# Machine-learning estimates for materials that may not exist

Formula & Space group & Method & Electronic permittivity by r2SCAN \\
\hline
monoclinic Ca$_{6}$Cu$_{2}$Hf$_{7}$O$_{22}$ & #12 & ML-r2SCAN & 3.96 \\